Surrogate-model predictions for possibly hypothetical materials (not first-principles results)

At the ML-r2SCAN+rVV10 level, C$_{2}$H$_{3}$Ni$_{2}$N$_{3}$O$_{5}$Se (C2/c, #15) shows a valence-band hole effective mass of 7.7 m₀.